Estimated by a model fitted to DFT

surrogate r²SCAN+rVV10 run on PtSe2(0001)/Ta2B(101) interface finished: work of separation per unit area = 2.21 J m-2
surrogate r²SCAN+rVV10 run on Nb2C(100)/Ac(100) interface finished: work of separation per unit area = 2.43 J m-2
surrogate r²SCAN+rVV10 run on Pt3Sn(111)/polar orthorhombic hafnia-type HfO2(210) (remark: this method failed a lab check: a work of adhesion's change between two substrates) finished: interface separation energy = 1.25 J m-2
surrogate r²SCAN+rVV10 run on Ru5Si3(100)/KBrO3(11-20) interface (remark: this method failed a lab check: work of separation) finished: work of separation per unit area = 3.62 J m-2
surrogate r²SCAN+rVV10 run on Ir3Ge7(100)/ScSe(100) interface finished: work of separation per unit area = 1.73 J m-2
surrogate r²SCAN+rVV10 run on CaMoO4(101)/Si(111) interface finished: work of separation per unit area = 1.21 J m-2
surrogate r²SCAN+rVV10 run on Sb(0001)/hexagonal ZnS(10-10) [4H polytype] interface (remark: this method failed a lab check: work of separation) finished: work of separation per unit area = 0.3 J m-2
surrogate r²SCAN+rVV10 run on R-3m PdCoO2(01-15) on Pm-3m CsAu(110) (remark: this method failed a lab check: work of separation) finished: work of separation per unit area = 1.14 J m-2